cubic ScIr (space group Pm-3m), single Ir ↔ Sc site swap, charge: 0 | ML-r2SCAN | energy cost of swapping two nearby atoms: 5.0 eV
monoclinic NaPNCl7 (space group P21/c), single Cl ↔ N site swap, charge: 0 | ML-r2SCAN+rVV10 | energy cost of swapping two nearby atoms: 2.9 eV
Na2SiS3 (space group Cmc21), Na and Si on each other's sites, charge: 0 | ML-r2SCAN | energy cost of swapping two nearby atoms: 2.8 eV
La19Co3Sn2Pd4 (space group Pmmn), La and Co on each other's sites, charge: 0 | ML-r2SCAN | energy cost of swapping two nearby atoms: 2.3 eV
LaY5CdP8 (space group P1), P and La on each other's sites, charge: 0 | ML-r2SCAN | energy cost of swapping two nearby atoms: 3.9 eV
monoclinic Ba3PIr2O9 (space group C2/c), single Ba ↔ P site swap, charge: 0 | ML-r2SCAN | energy cost of swapping two nearby atoms: 6.5 eV
hexagonal Zr5GeSn3 (space group P63/mcm), single Ge ↔ Sn site swap, charge: 0 | ML-r2SCAN | energy cost of swapping two nearby atoms: 0.9 eV
tetragonal LaFeAl3 (space group I4mm), single Al ↔ Fe site swap, charge: 0 | ML-r2SCAN | energy cost of swapping two nearby atoms: 0.2 eV
orthorhombic S5Al2Te2 (space group Cmce), single Al ↔ Te site swap, charge: 0 | ML-r2SCAN | energy cost of swapping two nearby atoms: 2.1 eV
V2MoO7 (space group P21/c), V and Mo on each other's sites, charge: 0 | ML-r2SCAN+rVV10 | energy cost of swapping two nearby atoms: 0.2 eV
TbFeSi2 (space group P21/m), Fe and Tb on each other's sites, charge: 0 | ML-r2SCAN | energy cost of swapping two nearby atoms: 4.6 eV
hexagonal ScPo (space group P63/mmc), single Sc ↔ Po site swap, charge: 0 | ML-r2SCAN | energy cost of swapping two nearby atoms: 5.5 eV